Properties predicted by machine learning for real and hypothetical materials (not simulated directly).

crystal & space group & functional & result \\
\hline
CuBeSi & Aea2 & ML-r2SCAN, quasi-harmonic to first order & mean linear thermal expansion at 300 K by r2SCAN 12.6 10⁻⁶/K \\
RaY2O4 & No. 227 & ML-r2SCAN, quasi-harmonic to first order & mean linear thermal expansion at 300 K by r2SCAN 6.5 10⁻⁶/K \\
NiPd2Au2 & No. 12 & ML-r2SCAN, quasi-harmonic to first order & mean linear thermal expansion at 300 K by r2SCAN 14.7 10⁻⁶/K \\
Tm3Te3Sn4 & No. 220 & ML-r2SCAN, quasi-harmonic to first order & mean linear thermal expansion at 300 K by r2SCAN 18.2 10⁻⁶/K \\
HfNi3C2 & No. 181 & ML-r2SCAN meta-GGA & mean linear thermal expansion at 300 K 7.4 ppm/K \\
YPd2 & No. 74 & ML-r2SCAN, quasi-harmonic to first order & mean linear thermal expansion at 300 K by r2SCAN 12.2 10⁻⁶/K \\
Si2Bi3SbAs2Se12 & No. 35 & ML-r2SCAN+rVV10 & mean linear thermal expansion at 300 K 14.1 ppm/K \\
B2 RhZr & - & ML-r2SCAN meta-GGA & mean linear thermal expansion at 300 K 9.8 ppm/K \\
MnSn2Br6 & No. 205 & ML-r2SCAN, quasi-harmonic to first order & mean linear thermal expansion at 300 K by r2SCAN 28.2 10⁻⁶/K \\
Hf6Al2Si & No. 160 & ML-r2SCAN, quasi-harmonic to first order & mean linear thermal expansion at 300 K by r2SCAN 7.5 10⁻⁶/K \\
MgBiO2I & No. 107 & ML-r2SCAN+rVV10, quasi-harmonic to first order & mean linear thermal expansion at 300 K by r2SCAN 15.5 10⁻⁶/K \\
V5Si3TeC2 & No. 189 & ML-r2SCAN+rVV10 & mean linear thermal expansion at 300 K 8.1 ppm/K \\
AlTiN2 & No. 123 & ML-r2SCAN meta-GGA & mean linear thermal expansion at 300 K 8.0 ppm/K \\
Zr6Cu2NiIr3 & P21/m & ML-r2SCAN meta-GGA & mean linear thermal expansion at 300 K 8.7 ppm/K \\
Sr4Lu6O19 & P-3m1 & ML-r2SCAN, quasi-harmonic to first order & mean linear thermal expansion at 300 K by r2SCAN 9.2 10⁻⁶/K \\
Co5Al4Bi & No. 123 & ML-r2SCAN, quasi-harmonic to first order & mean linear thermal expansion at 300 K by r2SCAN 12.2 10⁻⁶/K \\
PbTh4Se3 & I4/mmm & ML-r2SCAN+rVV10, quasi-harmonic to first order & mean linear thermal expansion at 300 K by r2SCAN 9.2 10⁻⁶/K \\
CoLaO3 & P31m & ML-r2SCAN, quasi-harmonic to first order & mean linear thermal expansion at 300 K by r2SCAN 10.3 10⁻⁶/K \\
Zr9Ni3B3C & No. 19 & ML-r2SCAN, quasi-harmonic to first order & mean linear thermal expansion at 300 K by r2SCAN 7.5 10⁻⁶/K \\
Ce6Co3Cu3Ge13C & P4mm & ML-r2SCAN, quasi-harmonic to first order & mean linear thermal expansion at 300 K by r2SCAN 11.8 10⁻⁶/K \\
CaGaSn2Bi3 & P4/mmm & ML-r2SCAN meta-GGA & mean linear thermal expansion at 300 K 22.7 ppm/K \\
CsRbLiPO4 & No. 62 & ML-r2SCAN+rVV10, quasi-harmonic to first order & mean linear thermal expansion at 300 K by r2SCAN 22.3 10⁻⁶/K \\
KMnW2O8 & No. 2 & ML-r2SCAN, quasi-harmonic to first order & mean linear thermal expansion at 300 K by r2SCAN 10.6 10⁻⁶/K \\
ScGe3 & No. 63 & ML-r2SCAN meta-GGA & mean linear thermal expansion at 300 K 14.4 ppm/K \\
Sc8O & No. 164 & ML-r2SCAN, quasi-harmonic to first order & mean linear thermal expansion at 300 K by r2SCAN 10.5 10⁻⁶/K \\
TiCrB2 & No. 26 & ML-r2SCAN, quasi-harmonic to first order & mean linear thermal expansion at 300 K by r2SCAN 5.7 10⁻⁶/K \\
Lu2SiO5 & No. 15 & ML-r2SCAN meta-GGA & mean linear thermal expansion at 300 K 5.3 ppm/K \\
Y3Zn3C4 & No. 220 & ML-r2SCAN meta-GGA & mean linear thermal expansion at 300 K 11.1 ppm/K \\
Zn3BeO4 & No. 121 & ML-r2SCAN, quasi-harmonic to first order & mean linear thermal expansion at 300 K by r2SCAN 5.1 10⁻⁶/K \\
Ca2CuGe & No. 11 & ML-r2SCAN, quasi-harmonic to first order & mean linear thermal expansion at 300 K by r2SCAN 16.2 10⁻⁶/K \\
GdNi5Ge3 & P-31m & ML-r2SCAN, quasi-harmonic to first order & mean linear thermal expansion at 300 K by r2SCAN 12.6 10⁻⁶/K \\
MgCo2O4 & No. 10 & ML-r2SCAN, quasi-harmonic to first order & mean linear thermal expansion at 300 K by r2SCAN 7.9 10⁻⁶/K \\